Estimated by a model fitted to DFT

We ran ML-predicted r2SCAN+rVV10 on Si₃Ge (110) [diamond structure (100)] on an AlGaAs₂ (001) [zincblende (100)] substrate and found that its interfacial work of separation is 2.9 J/m2.
We ran ML-predicted r2SCAN+rVV10 on HoMg (100) on a MoC (10-11) substrate and found that its interfacial work of separation is 3.47 J/m2.
We ran ML-predicted r2SCAN+rVV10 on In (110) on a PdS (100) substrate (remark: this method failed a lab check: work of separation) and found that its interfacial work of separation is 1.58 J/m2.
When Cmce CoGe2(201) on C2/c Ba2ZnO3(001) is calculated with ML-predicted r2SCAN+rVV10 (remark: this method failed a lab check: work of separation), the interfacial work of separation is 1.07 J/m2.
When Pt (111) on a Pr₂O₂Se (0001) substrate is calculated with ML-predicted r2SCAN+rVV10 (remark: this method failed a lab check: work of separation), the interfacial work of separation is 1.49 J/m2.
We ran ML-predicted r2SCAN+rVV10 on MgAg (110) on a Nb₃Al₂C (110) substrate and found that its interfacial work of separation is 2.32 J/m2.
We ran ML-predicted r2SCAN+rVV10 on P4/mmm MnIr(110) on P63/mcm Ti5Si3(10-10) and found that its interfacial work of separation is 4.62 J/m2.
When AlSb (110) on a cubic CdS (100) substrate is calculated with ML-predicted r2SCAN+rVV10, the interfacial work of separation is 0.95 J/m2.
When t-ZrO₂ (001) on a BaTe (100) substrate is calculated with ML-predicted r2SCAN+rVV10, the interfacial work of separation is 0.71 J/m2.
We ran ML-predicted r2SCAN+rVV10 on Fd-3m NdPt2(110) on P-4m2 Si3Ge(112) [diamond structure (110)] (remark: this method failed a lab check: work of separation) and found that its interfacial work of separation is 3.26 J/m2.
We ran ML-predicted r2SCAN+rVV10 on Th (110) on a MoC (11-20) substrate and found that its interfacial work of separation is 4.18 J/m2.
We ran ML-predicted r2SCAN+rVV10 on Zr (0001)/LaB₆ (111) (calcium hexaboride structure) (remark: this method has passed no lab check, and failed one on pairs that react) and found that its interfacial work of separation is 3.04 J/m2.